# Machine-learning estimates for possibly hypothetical materials

Task: estimate the ML-HSE06 result for Na₄GeO₄ [P1̄].
Answer: electronic polarisability 9.3 Å³ per formula unit

Task: estimate the ML-r²SCAN result for U₂V₄Te₃Pb₃O₂₄ [I4₁md].
Answer: largest atomic moment 0.86 μB